{"formula": "ordered Mg₀.₅Zn₀.₅Te", "sg": "P4̄m2", "case": "nickel substituting for magnesium, Δμ at the growth limit of lowest defect ΔH_f", "xc": "ML-r2SCAN+rVV10 with HSE06 band edges", "remark": "further charges may be stable", "ΔE_f(q = -1) with the Fermi energy at the VBM [eV]": 2.27}
{"formula": "silver chromium diselenide (AgCrSe₂)", "sg": "R3̄m", "case": "selenium self-interstitial, Δμ at the growth limit of lowest defect ΔH_f", "xc": "ML-r2SCAN+rVV10 with HSE06 band edges", "remark": "further charges may be stable", "ΔE_f(q = -1) with the Fermi energy at the VBM [eV]": 3.53}
{"formula": "cobaltic oxide (Co₂O₃)", "sg": "P4₂/mcm", "case": "iridium substituting for cobalt, Δμ at the growth limit of lowest defect ΔH_f", "xc": "ML-r2SCAN with HSE06 band edges", "remark": "further charges may be stable", "ΔE_f(q = -1) with the Fermi energy at the VBM [eV]": 4.18}
{"formula": "BeCd₄Te₅", "sg": "P3̄", "case": "tellurium-on-cadmium antisite, Δμ at the growth limit of lowest defect ΔH_f", "xc": "ML-r2SCAN+rVV10 with HSE06 band edges", "remark": "further charges may be stable", "ΔE_f(q = -1) with the Fermi energy at the VBM [eV]": 2.64}
{"formula": "Cu2CdSiS4", "sg": "Pmn21", "case": "interstitial H, in the growth that favours it most", "xc": "ML-r2SCAN with HSE06 band edges", "remark": "further charges may be stable", "ΔE_f(q = -1) with the Fermi energy at the VBM [eV]": 3.29}
{"formula": "Lu8Ge4Se3S3O14", "sg": "I4/mmm", "case": "Mg on Lu's site, in the growth that favours it most", "xc": "ML-r2SCAN with HSE06 band edges", "remark": "further charges may be stable", "ΔE_f(q = -1) with the Fermi energy at the VBM [eV]": 1.94}
{"formula": "ordered BeSn₀.₅Si₀.₅As₂", "sg": "I4̄", "case": "chromium substituting for tin, Δμ at the growth limit of lowest defect ΔH_f", "xc": "ML-r2SCAN with HSE06 band edges", "remark": "further charges may be stable", "ΔE_f(q = -1) with the Fermi energy at the VBM [eV]": 1.96}
{"formula": "SrLi₂SnSe₄", "sg": "I222", "case": "tin monovacancy, Δμ at the growth limit of lowest defect ΔH_f", "xc": "ML-r2SCAN+rVV10 with HSE06 band edges", "remark": "further charges may be stable", "ΔE_f(q = -1) with the Fermi energy at the VBM [eV]": 3.59}
{"formula": "Mg₄SnP₁₀", "sg": "R3m", "case": "molybdenum substituting for phosphorus, Δμ at the growth limit of lowest defect ΔH_f", "xc": "ML-r2SCAN with HSE06 band edges", "remark": "further charges may be stable", "ΔE_f(q = -1) with the Fermi energy at the VBM [eV]": 4.55}
{"formula": "BaBS₃", "sg": "P2₁/c", "case": "hydrogen interstitial defect, Δμ at the growth limit of lowest defect ΔH_f", "xc": "ML-r2SCAN+rVV10 with HSE06 band edges", "remark": "further charges may be stable", "ΔE_f(q = -1) with the Fermi energy at the VBM [eV]": 2.92}
{"formula": "ZnSb2Se4", "sg": "P42/mbc", "case": "Sn on Sb's site, in the growth that favours it most", "xc": "ML-r2SCAN with HSE06 band edges", "remark": "further charges may be stable", "ΔE_f(q = -1) with the Fermi energy at the VBM [eV]": 1.04}
{"formula": "Cu2MgSiS4", "sg": "Pmn21", "case": "In on Si's site, in the growth that favours it most", "xc": "ML-r2SCAN with HSE06 band edges", "remark": "further charges may be stable", "ΔE_f(q = -1) with the Fermi energy at the VBM [eV]": 1.95}
{"formula": "Cd₂HgTe₃", "sg": "Cc", "case": "lithium substituting for mercury, Δμ at the growth limit of lowest defect ΔH_f", "xc": "ML-r2SCAN+rVV10 with HSE06 band edges", "remark": "further charges may be stable", "ΔE_f(q = -1) with the Fermi energy at the VBM [eV]": 0.76}
{"formula": "NaNbO3", "sg": "C2/c", "case": "Cl on O's site, in the growth that favours it most", "xc": "ML-r2SCAN with HSE06 band edges", "remark": "further charges may be stable", "ΔE_f(q = -1) with the Fermi energy at the VBM [eV]": 6.49}
{"formula": "Bi₂OS₂", "sg": "P4/nmm", "case": "nitrogen substituting for oxygen, Δμ at the growth limit of lowest defect ΔH_f", "xc": "ML-r2SCAN+rVV10 with HSE06 band edges", "remark": "further charges may be stable", "ΔE_f(q = -1) with the Fermi energy at the VBM [eV]": 3.13}
{"formula": "cadmium selenide (CdSe)", "sg": "F4̄3m", "case": "hydrogen interstitial defect, Δμ at the growth limit of lowest defect ΔH_f", "xc": "ML-r2SCAN+rVV10 with HSE06 band edges", "remark": "further charges may be stable", "ΔE_f(q = -1) with the Fermi energy at the VBM [eV]": 3.77}
{"formula": "ordered Cd₀.₂Zn₀.₈Te₀.₈Se₀.₂", "sg": "Imm2", "case": "silver substituting for cadmium, Δμ at the growth limit of lowest defect ΔH_f", "xc": "ML-r2SCAN+rVV10 with HSE06 band edges", "remark": "further charges may be stable", "ΔE_f(q = -1) with the Fermi energy at the VBM [eV]": 0.98}
{"formula": "Mg₂HgSeS₂", "sg": "Cmc2₁", "case": "mercury monovacancy, Δμ at the growth limit of lowest defect ΔH_f", "xc": "ML-r2SCAN with HSE06 band edges", "remark": "further charges may be stable", "ΔE_f(q = -1) with the Fermi energy at the VBM [eV]": 3.42}
{"formula": "scandium disilicate (Sc₂Si₂O₇)", "sg": "Fd3̄m", "case": "gold substituting for scandium, Δμ at the growth limit of lowest defect ΔH_f", "xc": "ML-r2SCAN with HSE06 band edges", "remark": "further charges may be stable", "ΔE_f(q = -1) with the Fermi energy at the VBM [eV]": 5.28}
{"formula": "calcium molybdate (CaMoO₄)", "sg": "C2/m", "case": "molybdenum self-interstitial, Δμ at the growth limit of lowest defect ΔH_f", "xc": "ML-r2SCAN with HSE06 band edges", "remark": "further charges may be stable", "ΔE_f(q = -1) with the Fermi energy at the VBM [eV]": 9.91}
{"formula": "MgHgCd2S4", "sg": "I-42m", "case": "F on S's site, in the growth that favours it most", "xc": "ML-r2SCAN+rVV10 with HSE06 band edges", "remark": "further charges may be stable", "ΔE_f(q = -1) with the Fermi energy at the VBM [eV]": 3.65}
{"formula": "Na6CdCl8", "sg": "Fm-3m", "case": "interstitial H, in the growth that favours it most", "xc": "ML-r2SCAN with HSE06 band edges", "remark": "further charges may be stable", "ΔE_f(q = -1) with the Fermi energy at the VBM [eV]": 6.40}
{"formula": "Cu₂HfTe₃", "sg": "C2/m", "case": "copper-on-hafnium antisite, Δμ at the growth limit of lowest defect ΔH_f", "xc": "ML-r2SCAN with HSE06 band edges", "remark": "further charges may be stable", "ΔE_f(q = -1) with the Fermi energy at the VBM [eV]": 1.07}
{"formula": "lanthanum zirconate pyrochlore", "case": "gadolinium substituting for zirconium, Δμ at the growth limit of lowest defect ΔH_f", "xc": "ML-r2SCAN with HSE06 band edges", "remark": "further charges may be stable", "ΔE_f(q = -1) with the Fermi energy at the VBM [eV]": 2.36}